To the reader: each result here is what a machine-learned model estimates the named functional would give, not a calculation or measurement. Some random noise has been added.

Question: For the Na/SiGe(001) heterointerface hosting one B atom in place of a host Si atom (remark: an idealized interface), what is the solute segregation energy (energy with the dopant at its preferred interface site less that with it in the semiconductor) in surrogate r2SCAN? Answer: about -0.4 eV.
Turning to the P-on-Si substitution sitting between the ScSb film and the Si(001) surface (remark: an idealized interface), the surrogate r2SCAN interfacial dopant segregation energy amounts to about -0.82 eV.
Within surrogate r2SCAN, the segregation energy (minimum dopant energy over interface sites minus its energy within the semiconductor) for an interface between EuSi2 and Ge(110) containing the Ru_i defect (remark: an idealized interface) comes to about -4.10 eV.
The short answer is that the surrogate r2SCAN solute segregation energy (energy with the dopant at its preferred interface site less that with it in the semiconductor) for substitutional Be on the Si site at the amorphous In0.8Nb0.2O1.7/Si(001) interface (remark: an idealized interface; a learned potential made the glass) is -1.8 eV.
In the case of an extra W atom between lattice sites at the buried interface of Ti2In5-covered SiGe(001) (remark: an idealized interface), the interface segregation energy (referenced to the dopant inside the semiconductor, negative if the best interface site attracts it) from surrogate r2SCAN is about -2.3 eV.
The table lists the surrogate r2SCAN best-site segregation energy for an extra Sc atom between lattice sites at the interface that Si(001) forms with TaS2 (relaxed from COD 9007815) (remark: an idealized interface) as about -4.9 eV.
What does surrogate r2SCAN give for the bulk-to-interface transfer energy (dopant energy at the best interface site minus that in the semiconductor) of an interface between CuSe2 and Si(001) containing one O atom in an interstitial position (remark: an idealized interface)? -0.31 eV.
For reference, the surrogate r2SCAN dopant segregation energy (best interface site relative to the semiconductor interior, negative if the interface is preferred) for one S atom in an interstitial position at the interface that Si(001) forms with amorphous Sc0.9Al0.1O1.5 (remark: an idealized interface; a learned potential made the glass) is -2.25 eV.
The interfacial segregation energy (energy at the preferred interface site, taking the semiconductor interior as zero) that surrogate r2SCAN assigns to the W_i defect at the CaGe/Si(110) interface (remark: an idealized interface) is -1.8 eV.
For one Ru atom in an interstitial position at the interface that Si(110) forms with YGe (CrB type) (remark: an idealized interface), the interface segregation energy (referenced to the dopant inside the semiconductor, negative if the best interface site attracts it) expected from surrogate r2SCAN is about -3.1 eV.
When the Mo_i defect at the interface of Si(111) with an overlayer of TiB2 (remark: an idealized interface) is treated with surrogate r2SCAN, the dopant segregation energy (best interface site relative to the semiconductor interior, negative if the interface is preferred) is -2.4 eV.
The table lists the surrogate r2SCAN interfacial dopant segregation energy for one O atom in an interstitial position in the interfacial region of Lu3Si5/Ge(111) (remark: an idealized interface) as -3.4 eV.
Question: For a single S interstitial located at the Si(110)/TaC boundary (remark: an idealized interface), what is the bulk-to-interface segregation energy in surrogate r2SCAN? Answer: -2.63 eV.
We report the surrogate r2SCAN solute segregation energy (energy with the dopant at its preferred interface site less that with it in the semiconductor) for one Be atom in place of a host Si atom located at the SiGe(001)/Ga boundary (remark: an idealized interface) as -0.4 eV.
The surrogate r2SCAN value of the segregation energy (dopant energy at the best interface site minus that inside the semiconductor) for a single Pd interstitial at the Si(001) face beneath a layer of TaGe2 (remark: an idealized interface) is -1.34 eV.
